compound	space group	theory	bulk modulus [GPa]
Dy2Y7AlRh3Au2	P3m1	ML-r2SCAN	76